Machine-learning estimates, not calculations

Task: estimate the ML-hybrid DFT (HSE06) result for the (Mn_Zr–Fᵢ) defect complex in monoclinic ZrO₂.
Answer: association energy for Fermi level at the host's own trapped hole's level (> 0 is attractive) -0.05 eV

Task: estimate the ML-hybrid DFT (HSE06) result for B on Ga's site next to Y on Ga's site in zinc-blende GaAs (space group F-43m).
Answer: association energy for B_Ga (q = 0) + Y_Ga (q = 0) ⇌ (B_Ga–Y_Ga) (q = 0) (> 0 is attractive) 0.18 eV

Q: What does ML-hybrid DFT (HSE06) give for the (Ga_Hf–Ta_Zr) defect complex in hafnium zirconium oxide HfZrO₄ (space group Pc) (ordered alloy structure)?
A: The association energy for Ga_Hf (q = -1) + Ta_Zr (q = 0) ⇌ (Ga_Hf–Ta_Zr) (q = -1) (> 0 is attractive) is 0.12 eV.

Q: What does ML-estimated hybrid DFT (HSE06) give for the (Al_Ga–Ba_In) defect complex in indium gallium zinc oxide InGaZnO₄ (space group P2/m) (ordered alloy structure)?
A: The association energy for Al_Ga (q = 0) + Ba_In (q = -1) ⇌ (Al_Ga–Ba_In) (q = -1) (> 0 is attractive) is 0.06 eV.